Estimates for ideal, clean interfaces

According to ML-r2SCAN+rVV10, Mo(111) on BeF2(10-10) (remark: this method failed a lab check: work of separation) has a work per unit area to separate the interface into two free surfaces of 0.8 J m-2.

According to ML-r2SCAN+rVV10, CoAl2O4(100) on CuScO2(11-22) has a work per unit area to separate the interface into two free surfaces of 2.77 J m-2.

According to ML-r2SCAN+rVV10, R-3m NaErS2(0001) on Pnma YF3(101) has a work per unit area to separate the interface into two free surfaces of 0.54 J m-2.

At the ML-r2SCAN+rVV10 level, P21/m TiS3(001) on P-1 HfZrO4(001) [baddeleyite (001)] shows a work per unit area to separate the interface into two free surfaces of 0.34 J m-2.

At the ML-r2SCAN+rVV10 level, perovskite CaSnO3(100) on Co3O4(110) shows a work per unit area to separate the interface into two free surfaces of 2.71 J m-2.

According to ML-r2SCAN+rVV10, MnPd(001) on SrTiN2(001) (remark: this method failed a lab check: work of separation) has a work per unit area to separate the interface into two free surfaces of 1.68 J m-2.

According to ML-r2SCAN+rVV10, Ni3N(0001) on Ta2Se(001) has a work per unit area to separate the interface into two free surfaces of 1.57 J m-2.

According to ML-r2SCAN+rVV10, Cu(100) on IrO2(110) has a work per unit area to separate the interface into two free surfaces of 2.52 J m-2.

According to ML-r2SCAN+rVV10, R-3m LiPb(01-12) on R-3c Ga2O3(01-12) (remark: this method failed a lab check: work of separation) has a work per unit area to separate the interface into two free surfaces of 1.37 J m-2.

According to ML-r2SCAN+rVV10, tetragonal YSi2(001) on CuAu(001) has a work per unit area to separate the interface into two free surfaces of 3.94 J m-2.

According to ML-r2SCAN+rVV10, TiTc(110) on RbCaF3(110) (remark: this method failed a lab check: work of separation) has a work per unit area to separate the interface into two free surfaces of 0.81 J m-2.

At the ML-r2SCAN+rVV10 level, Ni3P(100) on AlSb(100) (remark: this method failed a lab check: work of separation) shows a work per unit area to separate the interface into two free surfaces of 2.32 J m-2.

According to ML-r2SCAN+rVV10, Pt3Ge(101) on CaCO3(10-14) (remark: this method failed a lab check: work of separation) has a work per unit area to separate the interface into two free surfaces of 0.68 J m-2.

At the ML-r2SCAN+rVV10 level, Ti(10-11) on PbSe(110) (remark: this method failed a lab check: work of separation) shows a work per unit area to separate the interface into two free surfaces of 2.35 J m-2.

At the ML-r2SCAN+rVV10 level, Al(111)/MgO(110) (rock salt structure) (remark: this method failed a lab check: a work of adhesion's change between two substrates) shows a reversible work per unit area to separate the interface into two free surfaces of 1.89 J m-2.

At the ML-r2SCAN+rVV10 level, Nb(110)/TiSi2(010) (C54 structure) (remark: this method has passed no lab check, and failed one on pairs that react) shows a reversible work per unit area to separate the interface into two free surfaces of 3.93 J m-2.

At the ML-r2SCAN+rVV10 level, SrGa4(112) on YH2(110) shows a work per unit area to separate the interface into two free surfaces of 1.34 J m-2.

At the ML-r2SCAN+rVV10 level, WSi2(001) on SrMg2As2(0001) (remark: this method failed a lab check: work of separation) shows a work per unit area to separate the interface into two free surfaces of 1.3 J m-2.

According to ML-r2SCAN+rVV10, Pt2Si(100) on V3B4(001) has a work per unit area to separate the interface into two free surfaces of 3.99 J m-2.

According to ML-r2SCAN+rVV10, ThGe(100) on PbF2(110) (remark: this method failed a lab check: work of separation) has a work per unit area to separate the interface into two free surfaces of 1.03 J m-2.

According to ML-r2SCAN+rVV10, Ni(111) on FeSn(0001) has a work per unit area to separate the interface into two free surfaces of 3.98 J m-2.

At the ML-r2SCAN+rVV10 level, Ni3C(01-12) on TiRe(111) shows a work per unit area to separate the interface into two free surfaces of 5.05 J m-2.

According to ML-r2SCAN+rVV10, HfGe2(021) on Nb3Ge(100) has a work per unit area to separate the interface into two free surfaces of 3.23 J m-2.

At the ML-r2SCAN+rVV10 level, Ag(001)/Sn-terminated SrSnO3(010) (orthorhombic perovskite structure) (remark: this method failed a lab check: a work of adhesion's change between two substrates) shows a reversible work per unit area to separate the interface into two free surfaces of 1.24 J m-2.